# Values estimated by a neural network for materials that may not exist

* Mo6Fe2V20TiTa3 (P4/mmm, No. 123): ML-DFT-r2SCAN 650 nm reflectance 60.1 %
* CaZr5Sc2Si6 (P-62m): ML-DFT-r2SCAN 650 nm reflectance 49.2 %
* PbGaBa2N (P2_1/m, No. 11): ML-DFT-r2SCAN 650 nm reflectance 37.0 %
* Ga2In2Pd (Pmmn, No. 59): ML-DFT-r2SCAN 650 nm reflectance 75.0 %
* BaSr2Pt9 (R-3m): ML-DFT-r2SCAN 650 nm reflectance 62.3 %
* Co3Mn4Se (I4/mmm, No. 139): ML-DFT-r2SCAN 650 nm reflectance 46.3 %
* DyNiSi4 (Cmcm): ML-DFT-r2SCAN 650 nm reflectance 58.3 %
* AlY2La (Immm, No. 71): ML-DFT-r2SCAN 650 nm reflectance 56.8 %
* Al11Mn3 (Immm, No. 71): ML-DFT-r2SCAN 650 nm reflectance 57.1 %
* Zn3RuY2 (P4/mmm, No. 123): ML-DFT-r2SCAN 650 nm reflectance 54.4 %
* In9Ni2Ca (P6/mmm, No. 191): ML-DFT-r2SCAN 650 nm reflectance 72.1 %
* Ir3TaAl2 (Cmmm, No. 65): ML-DFT-r2SCAN 650 nm reflectance 46.3 %
* La2RuZn6 (C2/m): ML-DFT-r2SCAN 650 nm reflectance 58.2 %
* Sr3ZnN2 (C2/m): ML-r²SCAN+rVV10 650 nm reflectance 22.5 %
* Mg3Al9In9Si12B (Pm): ML-DFT-r2SCAN 650 nm reflectance 64.7 %
* In3Ag12Al (P4/mmm, No. 123): ML-DFT-r2SCAN 650 nm reflectance 84.6 %
* CdNi2Nd2 (P4/mbm, No. 127): ML-DFT-r2SCAN 650 nm reflectance 60.5 %
* RhPd5Sn2 (P4/nmm): ML-DFT-r2SCAN 650 nm reflectance 65.1 %
* Ca3Pt5 (Cmmm, No. 65): ML-DFT-r2SCAN 650 nm reflectance 52.9 %
* Sn2Pt4K (P4_2/mnm, No. 136): ML-DFT-r2SCAN 650 nm reflectance 55.2 %
* TiTeSe (C2/m, No. 12): ML-r²SCAN+rVV10 650 nm reflectance 40.7 %
* AlCu2Y3 (P-3m1, No. 164): ML-DFT-r2SCAN 650 nm reflectance 48.1 %
* Ni4GdGeAs3 (P-6m2, No. 187): ML-DFT-r2SCAN 650 nm reflectance 50.4 %
* GaV6Ge (Pm-3, No. 200): ML-DFT-r2SCAN 650 nm reflectance 59.0 %